ML estimates for real and hypothetical materials (not first-principles results).

At the ML-r2SCAN level, Lu2Ni2O7 (space group Fd-3m) (at T = 300 K) shows an isotopically pure lattice thermal conductivity of 8.1 W/m·K. According to ML-HSE06 with spin-orbit coupling where it matters, over all directions, ordered In0.875Al0.125Sb (space group F-43m) has an electron band mass of 0.050 mₑ. At the ML-HSE06+SOC level, Si0.125Ge0.875/Si0.9375Ge0.0625 on Ge(001) (remark: this method failed a lab check) shows a valence band lineup (Si0.125Ge0.875 measured from Si0.9375Ge0.0625) of 0.40 eV. According to ML-r2SCAN, TiPd14In (space group P3_1) has a plasma frequency of 3.34 eV.